Rough figures, taken from calculations and perturbed at random

[approximate HSE06] Hf0.5Zr0.5O2 in hafnia's polar orthorhombic form, with Hf and Zr in alternate (001) planes, nearest-neighbour pair of a single Al atom replacing Hf and a single Sr atom replacing Hf (remark: the host may rearrange around Al_Hf–Sr_Hf(-1)): energy of the -1/-3 transition below the conduction band bottom = 3.61 eV